Surrogate-model predictions

{"compound": "tetragonal Ta2Ni(211) on a monoclinic Pt3Si(11-1) substrate", "method": "ML-r2SCAN+rVV10", "work of separation [J/m²]": 4.85}
{"compound": "Pnma Cr3C2(001) on Pm-3m ThTe(110)", "method": "ML-r2SCAN+rVV10", "work of separation [J/m²]": 3.12}
{"compound": "tungsten trioxide (−101) (monoclinic tungsten trioxide type) with a palladium(001) overlayer", "method": "ML-r2SCAN+rVV10", "remark": "this method failed a lab check: a work of adhesion's change between two substrates", "work of separation [J/m²]": 0.65}
{"compound": "orthorhombic beryllium silicon nitride (010) on a rock-salt thulium nitride (100) substrate", "method": "ML-r2SCAN+rVV10", "work of separation [J/m²]": 2.82}
{"compound": "L10 platinum manganese (101) on a tetragonal yttrium disilicide (001) substrate", "method": "ML-r2SCAN+rVV10", "work of separation [J/m²]": 2.97}
{"compound": "tetragonal KInTe2(100) on a hexagonal BaAgSb(0001) substrate", "method": "ML-r2SCAN+rVV10", "work of separation [J/m²]": 0.53}
{"compound": "L12 ScRh3(100) on a cubic potassium magnesium fluoride (100) substrate", "method": "ML-r2SCAN+rVV10", "remark": "this method failed a lab check: work of separation", "work of separation [J/m²]": 1.01}
{"compound": "Fm-3m Co2FeAl(111) on P63/mmc PtSb(10-11)", "method": "ML-r2SCAN+rVV10", "work of separation [J/m²]": 3.27}
{"compound": "rutile iridium oxide (101) on a tetragonal magnesium fluoride (100) substrate", "method": "ML-r2SCAN+rVV10", "remark": "this method failed a lab check: work of separation", "work of separation [J/m²]": 1.24}
{"compound": "C15 MgCu2(111) on a cubic YPt3(111) substrate", "method": "ML-r2SCAN+rVV10", "work of separation [J/m²]": 3.34}
{"compound": "bcc vanadium(110) on a tetragonal molybdenum disilicide (101) substrate", "method": "ML-r2SCAN+rVV10", "work of separation [J/m²]": 4.62}
{"compound": "rhombohedral nickel subsulfide (10-11) on a tetragonal strontium hydride chloride (001) substrate", "method": "ML-r2SCAN+rVV10", "remark": "this method failed a lab check: work of separation", "work of separation [J/m²]": 0.69}
{"compound": "β-W(110) on a L12 CuAu3(110) substrate", "method": "ML-r2SCAN+rVV10", "work of separation [J/m²]": 4.11}
{"compound": "orthorhombic tantalum(V) nitride (001) on a cubic germanium(111) substrate", "method": "ML-r2SCAN+rVV10", "work of separation [J/m²]": 1.38}
{"compound": "titanium dioxide (112) (I4_1/amd) on an orthorhombic potassium triselenide (010) substrate", "method": "ML-r2SCAN+rVV10", "work of separation [J/m²]": 0.51}
{"compound": "cubic holmium monotelluride (100) on a body-centered tetragonal indium(101) substrate", "method": "ML-r2SCAN+rVV10", "work of separation [J/m²]": 0.96}